Estimates for ideal, clean interfaces

- Immm Rb2PtS2 (011)/P63mc ZnO (10-10): estimated r2SCAN+rVV10 work of separation 0.7 J m⁻²
- Pa-3 MgTe2 (110)/F-43m BeTe (110): estimated r2SCAN+rVV10 work of separation 0.4 J m⁻²
- P21212 Pd7Se4 (010)/I4/mmm TiGa3 (001): estimated r2SCAN+rVV10 work of separation 2.7 J m⁻²
- Pm-3m ErMg (100)/P-3m1 BaMg2As2 (0001): estimated r2SCAN+rVV10 (remark: this method failed a lab check: work of separation) work of separation 1.5 J m⁻²
- Pnma Co2Si (100)/Cmcm TaB (010): estimated r2SCAN+rVV10 work of separation 6.4 J m⁻²
- Cmcm V2B3 (111)/Im-3m Mo (100): estimated r2SCAN+rVV10 work of separation 4.7 J m⁻²
- Pm-3m MgAg (111)/P21 Te2O5 (100): estimated r2SCAN+rVV10 (remark: this method failed a lab check: work of separation) work of separation 3.6 J m⁻²
- Be (0001) in contact with Ca-terminated CaSnO3 (010): estimated r2SCAN+rVV10 (remark: this method failed a lab check: a work of adhesion's change between two substrates) work of separation 1.5 J m⁻²